Rb₂Fe₂Ag₃H₂F₁₅ in No. 7; ML-r2SCAN+U; estimated bandgap 0.89 eV
SrGe₀.₂₅Zr₀.₇₅O₃/La₀.₅Bi₀.₅Al₀.₂₅Sc₀.₇₅O₃ heterostructure (substrate: LaScO₃(001)); an ML model of a dielectric-dependent hybrid + spin-orbit coupling (remark: this method failed a lab check); valence band lineup (SrZr₀.₇₅Ge₀.₂₅O₃ measured from La₀.₅Bi₀.₅Al₀.₂₅Sc₀.₇₅O₃) -1.14 eV
CuMo₃Al₆ in No. 166; ML-r2SCAN+rVV10; G-modulus 100 GPa
BaGe on AlGaN2(10-10); ML-r2SCAN with HSE06 band edges (remark: this method failed a lab check); n-type Schottky barrier 1.71 eV
a-Fe–La–B (78 at.% Fe, 3 at.% La and 19 at.% B); ML-DFT (r2SCAN) (remark: a learned potential made the glass; the modulus is about 15% above a fully relaxed glass's); Young's modulus 151 GPa
Pd₆BeSb₂ in No. 189; ML-DFT (r2SCAN); plasma energy 4.50 eV
La2ZnRhO6 in P21/c; ML-r2SCAN0; formation energy -2.54 eV atom⁻¹
CuCaS₂ in No. 12, (001) surface; ML-r2SCAN+rVV10; VBM depth below vacuum 5.14 eV
LiCO2 in P21/c; ML-DFT (r2SCAN); mh 5.4 mₑ
K0.5Na0.5TaO3/KTa0.5Sb0.5O3 on Sr0.5Ca0.5Zr0.25Ti0.75O3(001); an ML model of a dielectric-dependent hybrid + spin-orbit coupling (remark: this method failed a lab check); valence band lineup (K₀.₅Na₀.₅TaO₃ measured from KTa₀.₅Sb₀.₅O₃) 0.40 eV
Ni₃Ti₉O₂₀ in No. 1, migration of the nickel vacancy, ion charge: 2, path: the easiest; ML-r2SCAN+U on a learned potential's paths; barrier height for migration 1.54 eV
Cr₃Al in No. 123, (103) surface; ML-DFT (r2SCAN); E_vac − EF 4.44 eV
film of crystalline TaC on a-Al₂O₃; ML-DFT (r2SCAN) (remark: a learned potential made the glass); work of adhesion Wad for rigid separation 1.45 J/m^2
Ni in Im-3m, dilute Ga solute; ML-DFT (r2SCAN); impurity solution energy relative to its pure element -1.00 eV
a-Ga–Si (68 at.% Ga and 32 at.% Si); ML-r2SCAN+rVV10 (remark: a learned potential made the glass); mass density ρm 4.99 g/cm³
RbInO2 in R-3c, at 300 K; ML-DFT (r2SCAN); κ_lat without phonon-isotope scattering 7.3 W/mK